Neural-network predictions for materials that may not exist (not first-principles results)

Formula, Space group, Case, Theory, Remark, Result
WNi3Cu2, Amm2, (106) surface, ML-r2SCAN, -, surface energy 2.30 J/m2
trigonal BaNbSbO₆, #163, "Ti atom occupying a Nb lattice site (Ti_Nb), under the most favorable growth conditions for the defect", ML-r²SCAN with HSE06 band edges, further charges may be stable, formation energy with Fermi level in mid gap 0.29 eV
VSb2O6, P-31m, -, ML-r²SCAN+U, -, formation energy -1.80 eV/atom
tetragonal intermetallic Ir₂RuIn, #139, -, "ML-r²SCAN, quasi-harmonic to first order", -, mean linear thermal expansion at 300 K by r2SCAN 8.6 10⁻⁶/K
TaNi₃ deposited on InGaAs₂(110), -, -, ML-r²SCAN with HSE06 band edges, this method failed a lab check, electron barrier -0.11 eV
amorphous W59La29Zr12 oxynitride with 35% N, -, -, ML-r²SCAN+rVV10, a learned potential made the glass, Young's modulus 83 GPa
orthorhombic Zn₃TeSe₂, #43, -, ML-r²SCAN+rVV10, -, predicted band gap 1.74 eV
LiOH(001) (P4/nmm)/MoTe₂(0001) (P6₃/mmc) interface, -, -, ML-r²SCAN+rVV10 with HSE06 band edges, -, valence offset (film less substrate) -1.27 eV